# Surrogate-model predictions for materials that may not exist (not calculations)

[ML-HSE06 with spin–orbit coupling] junction between Hg0.125Cd0.125Mg0.75Te and In0.8125Ga0.1875As0.3125P0.6875 on a (001) Zn0.1875Cd0.8125Te substrate (remark: this method failed a lab check): valence band offset Ev(Hg0.125Cd0.125Mg0.75Te) − Ev(In0.8125Ga0.1875As0.3125P0.6875) = -0.63 eV
[ML-DFT-r2SCAN] BaRhGa2 (Cmcm), (110) facet: vacuum work function = 2.41 eV
[ML-DFT-r2SCAN] Ga (P63/mmc), dilute La solute: impurity solution energy relative to its pure element = -0.63 eV
[ML-DFT-r2SCAN] ordered Ba0.5Sr0.5NbO3 (R3m): ΔHf = -3.12 eV per atom
[ML-GW (G0W0@r2SCAN)] Ta5Si3MoN14 (P2/c): predicted electronic band gap = 0.64 eV
[ML-DFT-r2SCAN] Rb2Sr4O7 (P-1), (03-1) facet, from the bulk band edges: VBM depth below vacuum = 2.98 eV
[ML-DFT-r2SCAN] BaSrGaO3 (C2/m), at 300 K: lattice thermal conductivity κl in the absence of isotopic disorder = 2.98 W/m-K
[ML-DFT-r2SCAN] La3Pd2Cu3 (Cmcm): plasma energy ħω_p = 2.75 eV
[ML-DFT-r2SCAN] Mn3Fe6Co6Rh (P2/c): predicted electronic band gap = 0.00 eV
[ML-DFT-r2SCAN] Ca9MoW2N12 (C2/c), (100) facet, from the bulk band edges: VBM depth below vacuum = 3.19 eV
[ML-r2SCAN+rVV10 with HSE06 band edges] AlP(110) grown on IrF3(10-14): valence band offset Ev(AlP) − Ev(IrF3) = 0.15 eV
[ML-DFT-r2SCAN] Zr8O3Cl2 (C2/m): bulk resistivity at room temperature = 141 micro-ohm cm
[ML-DFT-r2SCAN] Rb4SiCF12 (Pm-3m): r2SCAN electronic dielectric constant = 1.86
[ML-r2SCAN+rVV10 with HSE06 band edges] SrCN2(11-20) grown on Si(100): valence band offset Ev(SrCN2) − Ev(Si) = -2.53 eV
[ML-DFT-r2SCAN] Ta6Nb5Sb (Immm): ΔHf = -0.04 eV per atom
[ML-r2SCAN+rVV10 with HSE06 band edges] Sr(111) on a ZnF2(110) substrate: n-type SBH = 0.43 eV
[ML-r2SCAN+rVV10] a-Nb–Al–O (18.3 at.% Nb, 14.4 at.% Al and 67.3 at.% O) (remark: a learned potential made the glass): formation energy per atom = -2.98 eV per atom
[ML-DFT-r2SCAN] CaMn2Al (P4/mmm): ΔHf = -0.06 eV per atom
[ML-r2SCAN+rVV10] a-Nb–Ti–O (24.6 at.% Nb, 4.7 at.% Ti and 70.8 at.% O) (remark: a learned potential made the glass): formation energy per atom = -2.90 eV per atom
[ML-r2SCAN+rVV10 with HSE06 band edges] ML GeSe/ZrN(100) (remark: this method failed a lab check): n-type SBH = 0.27 eV
[ML-r2SCAN+rVV10] Hg3SeS2 (Fdd2): predicted electronic band gap = 0.00 eV
[ML-r2SCAN with HSE06 band edges] Pd3Pb on diamond(001) (remark: this method failed a lab check): n-type SBH = 4.30 eV
[ML-DFT-r2SCAN] ordered Ti0.5Hf0.5O2 (Cmmm), pair of Hf_Ti and Ti_Hf antisite defects, charge: 0: E_f (close antisite pair) = -0.11 eV
[ML-r2SCAN+rVV10] Y3Al2Bi3S12 (P-1): effective mass of holes = 1.71 m₀